Estimated by a model fitted to DFT

When vacancy-assisted Ba on Si sites (with V_Si) with charge +2 in SiC (4H) is calculated with ML-estimated r2SCAN, the activation energy for migration is 5.15 eV. We ran estimated HSE06 on a nearest-neighbor pair of a Mg atom occupying an Al site and B on the Al site in theta-Al2O3 and found that its binding energy (positive if they attract) (B_Al(+1) + Mg_Al(-1) → B_Al–Mg_Al(0)) is 0.85 eV. We ran ML-predicted r2SCAN on migration of interstitial Co in ZnO (P63mc) (wurtzite, charge +1) and found that its energy barrier for diffusion (excluding formation) is 0.81 eV. When a single Na atom replacing Ga as a nearest neighbour of substitutional Mg on the Ga site in zinc-blende GaAs (F-43m) is calculated with ML-estimated HSE06 (remark: shallow levels aren't counted), the transition level above valence band (-1/-2) is 0.42 eV. When the first-neighbour pair formed by the Mg-on-Hf substitution and substitutional Li on the Zr site in HfZrO4 (Pc) (an ordered alloy) is calculated with estimated HSE06 (remark: shallow levels aren't counted), the depth of the 0/-1 level below the CBM is 4.42 eV. We ran ML-estimated HSE06 on the nearest-neighbour configuration of Ga at an interstitial site and Mn at an interstitial site in wurtzite GaN and found that its binding energy (positive if they attract) (between neutral defects) is 1.23 eV. We ran ML-HSE06 on Na substituting for Ga immediately neighbouring Hf on the Ga sublattice in monoclinic Ga2O3 (remark: shallow levels aren't counted) and found that its +1/0 level, VBM-referenced is 0.76 eV. We ran surrogate HSE06 on Mg on B's site next to Mo on B's site in bulk hexagonal BN and found that its pair binding energy for a Fermi level at the conduction band's bottom is 0.15 eV.